However they are worded, all statements below give machine-learned estimates of the named method's results, not calculations or measurements. Some random noise has been added.

For the relaxed separation work for the Au(111)/O-ended PtCoO2(0001) (delafossite structure) boundary decorated with 0.14 ML of F (remark: this method has passed no lab check, and failed one on pairs that react), the ML-estimated r2SCAN+rVV10 value is 0.64 J/m2.
The short answer is that the ML-estimated r2SCAN work of separation (relaxed, with the impurity staying on whichever surface gives the lower energy) for a layer of Sb(0001) on a substrate of ilmenite-type MgTiO3(10-14) with B impurities at 5.3e14 cm⁻² sandwiched between them (remark: not checked against measurements) is 0.36 J/m².
For Al3Sc(111) on VSi-ended A15-type V3Si(001) with 8.4 atoms of N per square nanometre where the two meet (remark: this method has passed no lab check, and failed one on pairs that react), the ML-estimated r2SCAN+rVV10 work of adhesion (energy per area to part the interface into relaxed surfaces, leaving the impurity where the energy is lower) is 2.6 J/m2.
At the ML-estimated r2SCAN level, the relaxed separation work for Rh(111) in contact with rock salt-type LiF(001) across an interface containing 6.9e14 atoms/cm² of S (remark: not checked against measurements) is 0.1 J/m2.
Result for the Sn(100)-on-Nb-ended 211 MAX-type Nb2AlC(0001) interface carrying 6.0e14 atoms/cm² of Si (remark: this method has passed no lab check, and failed one on pairs that react), ML-estimated r2SCAN+rVV10 level, work of separation: 2.2 J/m².
In the ML-estimated r2SCAN description of Cr(110) bonded to Ta2C(01-11) (anti-CdI2 structure) with 2/3 ML of Cl in between (remark: not checked against measurements), the relaxed work of separation is about 0.8 J/m².
Note on a layer of Pd(111) on a substrate of tetragonal zirconia-type ZrO2(101) with a sheet density of 1.3e15 C atoms per cm² sandwiched between them (remark: not checked against measurements): separation energy per unit area (after relaxation, impurity kept on the side that minimizes the energy) with ML-estimated r2SCAN is about 0.3 J/m².
Next is the interface between Al(111) and B-ended ZrB2(0001) (aluminium diboride structure) containing an amount of Cl equivalent to 0.78 ML (remark: this method has passed no lab check, and failed one on pairs that react), where ML-estimated r2SCAN+rVV10 puts the interfacial work of separation (both surfaces relaxed, impurity retained by the one that binds it more strongly) at 0.6 J/m2.
The ML-estimated r2SCAN number for the relaxed interfacial work of separation of an overlayer of Ir(001) on rutile-type TiO2(100) with C at a coverage of 1/3 ML at the buried interface (remark: not checked against measurements) is 0.02 J/m2.
System: Ir(111) deposited over Cl at a coverage of 0.62 ML on baddeleyite-type ZrO2(111) (remark: this method failed a lab check: a work of adhesion's change between two substrates); functional: ML-estimated r2SCAN+rVV10; work of separation (relaxed, with the impurity staying on whichever surface gives the lower energy): 0.39 J/m2.
